Machine-learning estimates, not calculations

| formula | symmetry | system | theory | remark | result |
|---|---|---|---|---|---|
| bixbyite In2O3 | Ia-3 | first-neighbour pair formed by substitutional Cd on the In site and the Re_In substitutional defect | ML-HSE06 | shallow levels aren't counted | transition level above valence band (+3/+2) 1.67 eV |
| cubic diamond (C) | - | nearest-neighbor pair of a Ni atom at an interstitial site and an extra, interstitial Ni atom | ML-HSE06 | shallow levels aren't counted | +2/+1 level relative to the VBM 0.82 eV |
| diamond cubic Si | Fd-3m | Ga on Si's site next to interstitial vanadium (V, which isn't a vacancy) | ML-predicted HSE | shallow levels aren't counted | (0/+) charge transition level above the VBM 0.88 eV |
| cubic InP | F-43m | complex of tin in place of one indium atom and a lithium atom at an interstitial site | estimated HSE06 | shallow levels aren't counted | +2/0 ionization level above the VBM 1.32 eV |
| HfSiO4 | I41/amd | nearest-neighbor pair of Sc in place of one Si atom and a Mg_Si substitution | surrogate HSE06 | shallow levels aren't counted | position of the 0/-1 level above the VBM 1.16 eV |
| rhombohedral LaAlO3 | R-3c | phosphorus on the oxygen site next to tantalum substituting for lanthanum | ML-HSE06 | shallow levels aren't counted | transition level above valence band (+1/0) 4.19 eV |
| litharge-type SnO | - | nearest-neighbour pair of a single La atom replacing Sn and the F_O substitutional defect | estimated HSE06 | shallow levels aren't counted | transition level above valence band (+2/0) 0.13 eV |
| orthorhombic Si2N2O | - | La_Si-H_i complex | ML-predicted HSE06 | shallow levels aren't counted | position of the +2/+1 level above the VBM 0.13 eV |
| β-Si3N4 | - | 1NN complex of the B-on-Si substitution with Ga substituting for N | estimated HSE06 | shallow levels aren't counted | location of ε(-2/-3) above the valence band edge 5.35 eV |
| ZrSiO4 | I41/amd | vacant Si site immediately neighbouring S at a site normally held by O | ML-estimated HSE06 | shallow levels aren't counted | E(0/-1) − E_VBM 2.92 eV |
| alpha-quartz SiO2 | P3221 | Hf_Si-Nb_Si complex | surrogate HSE06 | shallow levels aren't counted | transition level above valence band (0/-1) 5.7 eV |
| wurtzite GaN | - | Fe replacing a Ga atom next to interstitial Ni | ML-predicted HSE06 | shallow levels aren't counted | position of the 0/-1 level above the VBM 2.63 eV |
| periclase (MgO) | - | Sc on the Mg site next to an extra, interstitial Ni atom | ML-predicted HSE06 | shallow levels aren't counted | ε(+2/+1) − E_V 3.48 eV |
| 3C-SiC | - | vacancy on the C site next to an extra, interstitial F atom | ML-HSE06 | shallow levels aren't counted | E(+3/+1) − E_VBM 0.36 eV |
| cubic CeO2 | - | Hf replacing a Ce atom paired with P substituting for Ce | ML-estimated HSE06 | shallow levels aren't counted | ε(+2/+1) − E_V 0.75 eV |
| monoclinic HfO2 | - | C on O's site next to K on Hf's site | surrogate HSE06 | shallow levels aren't counted | transition level for +1/0 relative to the VBM 3.34 eV |
| tetragonal SrTiO3 | - | Lu_Ti-Si_Sr complex | ML-predicted HSE06 | shallow levels aren't counted | (+1/-1) level measured from the valence band maximum 3.06 eV |
| rutile TiO2 | - | In on Ti's site next to Zr on Ti's site | ML-estimated HSE06 | shallow levels aren't counted | transition level above valence band (+1/0) 0.3 eV |
| monoclinic ZrO2 | - | Ge on Zr's site next to Sn on Zr's site | ML-estimated HSE06 | shallow levels aren't counted | thermodynamic 0/-2 level above the valence band 3.73 eV |
| 2H-MoS2 | P63/mmc | nearest-neighbor pair of titanium at a molybdenum site and scandium in place of one molybdenum atom | ML-estimated HSE06 | shallow levels aren't counted | -1/-2 thermodynamic level (from VBM) 0.5 eV |
| rutile GeO2 | - | substitutional Cu on the Ge site paired with substitutional Sr on the Ge site at nearest-neighbour distance | surrogate HSE06 | shallow levels aren't counted | ε(-4/-5) − E_V 3.24 eV |
| zinc-blende BN | - | yttrium in place of one boron atom beside niobium substituting for boron | ML-HSE06 | shallow levels aren't counted | +2/+1 thermodynamic level (from VBM) 2.8 eV |
| rutile SnO2 | P42/mnm | nearest-neighbour configuration of an empty Sn lattice site and the Cl interstitial | ML-estimated HSE06 | shallow levels aren't counted | -1/-2 thermodynamic level (from VBM) 2.04 eV |
| HfZrO4 | Pc | Cu on the Zr sublattice paired with the H_i defect at nearest-neighbour distance, an ordered alloy | surrogate HSE06 | shallow levels aren't counted | transition level above valence band (+1/0) 0.69 eV |
| wurtzite AlN | - | Fe on the Al site next to a H_i interstitial | ML-estimated HSE06 | shallow levels aren't counted | -1/-2 level, VBM-referenced 4.19 eV |
| θ-Al2O3 | C2/m, no. 12 | Fe-on-Al substitution next to vanadium at an interstitial site | ML-estimated HSE06 | shallow levels aren't counted | (-/2-) level relative to the valence band maximum 6.54 eV |
| zinc-blende SiGe | - | Ag_Ge-Na_Ge complex, an ordered alloy | ML-predicted HSE06 | shallow levels aren't counted | energy of the 0/-1 transition above the valence band top 0.36 eV |
| tungstenite (WS2) | P63/mmc | single Ti atom replacing W as a nearest neighbour of one N atom in place of a host S atom | estimated HSE06 | shallow levels aren't counted | 0/-1 charge-state transition energy above the VBM 0.06 eV |
| β-Ga2O3 | C2/m | C_O-Sb_Ga pair | ML-HSE06 | shallow levels aren't counted | +2/+1 level relative to the VBM 2.67 eV |
| bixbyite Sc2O3 | - | substitutional Ag on the Sc sublattice next to a vacancy on the Sc site | ML-predicted HSE06 | shallow levels aren't counted | transition level above valence band (-1/-3) 2.1 eV |